Surrogate-model predictions

We ran ML-predicted HSE06 on a sodium atom at an interstitial site next to an extra, interstitial sodium atom in bixbyite In2O3 (space group Ia-3) and found that its binding energy at E_F = the host's own trapped hole's level is -0.23 eV.
When a Hf atom occupying an Al site paired with an extra, interstitial Cu atom in α-Al2O3 (space group R-3c) is calculated with ML-HSE06, the defect-pair binding energy for Hf_Al(-1) + Cu_i(+1) → Hf_Al–Cu_i(0) is 2.08 eV.
When Al on In's site next to Si on In's site in crystalline InGaZnO4, with Ga and Zn ordered in rows is calculated with surrogate HSE06, the complex binding energy, Al_In(+1) + Si_In(+1) → Al_In–Si_In(+2) is 0.1 eV.
We ran ML-estimated HSE06 on Nb on Zr's site next to interstitial Zr in baddeleyite (ZrO2) and found that its binding energy of the +2 complex is 0.72 eV.
When Sn at a site normally held by Si next to the Na interstitial in 4H-SiC is calculated with surrogate HSE06, the binding energy, neutral complex from neutral partners is 0.13 eV.
When one Sn atom in place of a host Ga atom adjacent to La substituting for Ga in β-Ga2O3 is calculated with ML-HSE06, the binding energy for E_F pinned at the host's own trapped hole's level is -0.24 eV.
We ran ML-HSE06 on Si replacing a Sn atom paired with a Cl interstitial in α-SnO and found that its binding energy for Si_Sn(0) + Cl_i(-1) → Si_Sn–Cl_i(-1) is 0.32 eV.
We ran ML-estimated HSE06 on the nearest-neighbour configuration of a single Cr interstitial and one Ge atom in place of a host C atom in diamond (C) and found that its binding energy (positive if they attract) (Ge_C(0) + Cr_i(+1) → Ge_C–Cr_i(+1)) is 0.34 eV.
When a complex of a Hf atom occupying a Ga site and Sc in place of one In atom in CuAu-I ordered InGaAs2 (space group P-4m2) (an ordered alloy) is calculated with ML-predicted HSE06, the binding energy of the neutral pair is 0.02 eV.
We ran ML-predicted HSE06 on the Co interstitial immediately neighbouring the Zn_Y substitutional defect in cubic Y2O3 (space group Ia-3) and found that its binding energy when E_F lies at mid-gap is 1 eV.
When B on the Si sublattice next to the Hf_Si substitutional defect in α-quartz SiO2 is calculated with ML-predicted HSE06, the binding energy in the neutral charge state is 0.52 eV.
When gallium substituting for germanium paired with substitutional phosphorus on the germanium sublattice in alpha-quartz GeO2 (space group P3121) is calculated with estimated HSE06, the binding energy (positive if they attract) (Ga_Ge(0) + P_Ge(+1) → Ga_Ge–P_Ge(+1)) is 0.46 eV.
We ran surrogate HSE06 on Y on Hf's site next to interstitial vanadium (V, which isn't a vacancy) in monoclinic HfO2 (space group P21/c) and found that its binding energy (positive if they attract) (Y_Hf(-1) + vanadium_i(-1) → Y_Hf–vanadium_i(-2)) is 0 eV.
When the Na_i-Na_i pair in silicon is calculated with ML-HSE06, the binding energy at E_F = the conduction band's bottom is -0.03 eV.
We ran ML-predicted HSE06 on interstitial Li next to interstitial Zn in wurtzite ZnO and found that its reaction energy gain for Li_i(+1) + Zn_i(+2) + 2 e⁻ → Li_i–Zn_i(+1) is -0.32 eV.
When a nearest-neighbor pair of interstitial Cu and an extra, interstitial C atom in HfZrO4 (space group Pc) (an ordered alloy) is calculated with surrogate HSE06, the fixed-charge binding energy (q = +1) is 0.65 eV.
We ran estimated HSE06 on the nearest-neighbour pair of Na occupying one Ca site and substitutional Ta on the Ca site in fluorite CaF2 and found that its binding energy associated with Na_Ca(-1) + Ta_Ca(+2) → Na_Ca–Ta_Ca(+1) is 0.88 eV.
We ran ML-predicted HSE06 on interstitial Mn directly beside the In-on-Ga substitution in zinc-blende GaP and found that its binding energy (positive if they attract) (between neutral defects) is 0.1 eV.
When the Na_Al substitutional defect with an extra K atom between lattice sites as its nearest neighbour in rhombohedral LaAlO3 is calculated with ML-estimated HSE06, the complex binding energy, Na_Al(+1) + K_i(+1) → Na_Al–K_i(+2) is 0.27 eV.
When a Sr_Mo substitution paired with Y replacing a Mo atom in bulk 2H-MoS2 is calculated with ML-predicted HSE06, the stabilization energy of the pair in Sr_Mo(0) + Y_Mo(-1) + h⁺ → Sr_Mo–Y_Mo(0) is 1.19 eV.
When La on W's site next to O on S's site in 2H-WS2 (space group P63/mmc) is calculated with ML-predicted HSE06, the reaction energy gain for La_W(-2) + O_S(0) → La_W–O_S(-2) is 0.83 eV.
We ran surrogate HSE06 on a nearest-neighbor pair of a Mn atom at an interstitial site and As at a Ga site in zinc-blende GaAs and found that its neutral binding energy is 0.81 eV.
We ran ML-estimated HSE06 on the Cu interstitial immediately neighbouring an interstitial Zn atom in ZnTe (space group F-43m) and found that its binding energy (positive if they attract) (between neutral defects) is 0.49 eV.
When a nearest-neighbor pair of Zr in place of one Ti atom and S replacing an O atom in antiferrodistortive SrTiO3 is calculated with ML-HSE06, the stabilization energy of the pair in S_O(+6) + Zr_Ti(0) → S_O–Zr_Ti(+6) is -0.07 eV.
We ran estimated HSE06 on a complex of iodine on the oxygen site and a magnesium vacancy in MgO (space group Fm-3m) and found that its binding energy for all-neutral constituents is 9.2 eV.
When a nearest-neighbor pair of an extra, interstitial N atom and a Li_i interstitial in wurtzite AlN is calculated with surrogate HSE06, the binding energy (positive if they attract) (Li_i(+1) + N_i(-3) → Li_i–N_i(-2)) is 2.64 eV.
We ran estimated HSE06 on a single Fe interstitial adjacent to As on the In sublattice in ZB InP and found that its binding energy in the neutral charge state is 0.58 eV.
We ran ML-predicted HSE06 hybrid DFT on an In substitutional on Sn next to a vanadium interstitial defect in cassiterite (SnO2) and found that its E_bind (Fermi energy at the conduction band edge, positive = bound) is 0.76 eV.
When a Br_N substitution paired with S in place of one N atom in wurtzite GaN (space group P63mc) is calculated with ML-HSE06, the charge-neutral pair binding energy is -0.01 eV.
We ran estimated HSE06 on a defect pair of Fe at an interstitial site and vanadium at an interstitial site in diamond-cubic germanium (space group No. 227) and found that its pair binding energy (positive if bound) for (Fe$_{i}$–vanadium$_{i}$)$^{×}$ formed from Fe$_{i}^{×}$ + vanadium$_{i}^{×}$ is 0.65 eV.
We ran surrogate HSE06 on a complex of C at a B site and Fe in place of one B atom in h-BN (space group P63/mmc) and found that its pair binding energy (C_B(0) + Fe_B(-1) → C_B–Fe_B(-1)) is 0.6 eV.
When the Si_Cd-V_Te pair in zinc-blende CdTe is calculated with ML-estimated HSE06, the neutral-state association energy is 0.57 eV.